# Surrogate-model predictions for known or invented materials (not calculations)

ML-r2SCAN+rVV10 on a learned potential's paths run on BeP2Sn (No. 122), vacancy-mediated Be self-diffusion, ion charge: 2, path: the easiest finished: E_mig = 2.19 eV
ML-DFT (r2SCAN) run on FeRhB (Cmcm) finished: shear modulus = 99 GPa
ML-r2SCAN+D4 run on C2Te3 (No. 162) finished: predicted band gap = 0.00 eV
ML-DFT (r2SCAN) run on C2HfNb4S4 (No. 10) finished: predicted band gap = 0.00 eV
ML-hybrid DFT (HSE06) run on C48Mg31Mo (No. 8) finished: predicted band gap = 1.38 eV
ML-r2SCAN+rVV10 run on amorphous S44Sb9Zn47 (remark: a learned potential made the glass) finished: energy of formation from the elements = -0.62 eV/atom
ML-RPBE run on Ba2BiCu2 (011) (No. 71) finished: RPBE adsorption energy of CO = -0.81 eV
ML-DFT (r2SCAN) run on As3O7Ru (No. 63) finished: bulk modulus K = 90 GPa
ML-DFT (r2SCAN) run on amorphous Ge83N17 oxynitride with 24% N (remark: a learned potential made the glass) finished: static dielectric constant = 7.7
ML-DFT (r2SCAN) run on Ag2Cu3In2La2Mg3 (No. 186) finished: ħω_p = 3.32 eV
ML-DFT (r2SCAN) run on RbNa3WO5 (C2/m) finished: m_h* = 8.4 m0
ML-DFT-PBEsol run on cadmium selenide (11-20) (No. 186) finished: E_surf = 0.33 J/m^2